Estimated by a model fitted to DFT

[ML-r2SCAN+rVV10] Fm-3m Rh(110) on Fm-3m CaSe(100) (remark: this method failed a lab check: work of separation): work of separation per unit area = 1.49 J m⁻²
[ML-r2SCAN+rVV10] sodium oxide (111) covered by tantalum diarsenide (10-1) (remark: this method failed a lab check: work of separation): work of separation per unit area = 0.44 J m⁻²
[ML-r2SCAN+rVV10] CuZn(110) in contact with tantalum hemicarbide (01−11) (remark: this method has passed no lab check, and failed one on pairs that react): interface separation energy = 3.05 J m⁻²
[ML-r2SCAN+rVV10] SrSi6N8(110) covered by molybdenum diphosphide (010) (remark: this method failed a lab check: work of separation): work of separation per unit area = 1.7 J m⁻²
[ML-r2SCAN+rVV10] 6H silicon carbide (0001)B covered by scandium oxysulfide (0001): work of separation per unit area = 1.46 J m⁻²
[ML-r2SCAN+rVV10] Pnma PtSi(011) on P6/mmm LaZn5(10-10): work of separation per unit area = 2.85 J m⁻²
[ML-r2SCAN+rVV10] YCuS2(100) covered by Ti2AlC(0001) (remark: this method failed a lab check: work of separation): work of separation per unit area = 2.2 J m⁻²
[ML-r2SCAN+rVV10] arsenic telluride (100) covered by scandium trialuminide (111) (remark: this method failed a lab check: work of separation): work of separation per unit area = 1.06 J m⁻²
[ML-r2SCAN+rVV10] Cu3Al(001) covered by ZrRh3(110): work of separation per unit area = 3.76 J m⁻²
[ML-r2SCAN+rVV10] Y5Ge3(10-10) covered by chromium aluminum carbide (0001): work of separation per unit area = 3.57 J m⁻²
[ML-r2SCAN+rVV10] cadmium telluride (110) covered by yttrium dodecaboride (110) (remark: this method failed a lab check: work of separation): work of separation per unit area = 1.15 J m⁻²
[ML-r2SCAN+rVV10] Mg(0001) on ZrO2(101) (tetragonal zirconia structure) (remark: this method failed a lab check: a work of adhesion's change between two substrates): interface separation energy = 0.75 J m⁻²
[ML-r2SCAN+rVV10] bismuth ruthenate (100) covered by BaAg5(11-21): work of separation per unit area = 1.94 J m⁻²
[ML-r2SCAN+rVV10] monoclinic molybdenum dioxide (010) covered by Cu2SnTe3(121): work of separation per unit area = 0.6 J m⁻²
[ML-r2SCAN+rVV10] tantalum diantimonide (001) covered by Ir4Si5(001): work of separation per unit area = 3.03 J m⁻²
[ML-r2SCAN+rVV10] arsenic trisulfide (010) covered by Ni2In3(0001) (remark: this method failed a lab check: work of separation): work of separation per unit area = 0.5 J m⁻²
[ML-r2SCAN+rVV10] scandium(III) telluride (001) covered by Ba2NF(10-14): work of separation per unit area = 0.98 J m⁻²
[ML-r2SCAN+rVV10] I4/m Ti5Se4(110) on Fm-3m Pd(111): work of separation per unit area = 2.44 J m⁻²
[ML-r2SCAN+rVV10] sodium oxide (111) covered by PtTe(0001) (remark: this method failed a lab check: work of separation): work of separation per unit area = 0.55 J m⁻²
[ML-r2SCAN+rVV10] lithium oxide (111) covered by magnesium tungstate (110): work of separation per unit area = 0.65 J m⁻²
[ML-r2SCAN+rVV10] zirconium diboride (10-11) covered by NbRu(111): work of separation per unit area = 4.09 J m⁻²
[ML-r2SCAN+rVV10] Fd-3m LaPt2(110) on Cmcm YGe3(010): work of separation per unit area = 2.93 J m⁻²
[ML-r2SCAN+rVV10] potassium hexafluorosilicate (111) covered by trititanium aluminide (0001) (remark: this method failed a lab check: work of separation): work of separation per unit area = 0.42 J m⁻²
[ML-r2SCAN+rVV10] Pnma PtSi(101) on Ibam Ti6Ge5(010): work of separation per unit area = 3.16 J m⁻²